compound	method	remark	formation energy per atom (ΔE_f) [eV/atom]
amorphous 59.2SiO2·26.1Y2O3·14.8Al2O3	ML-r2SCAN meta-GGA	a learned potential made the glass	-3.3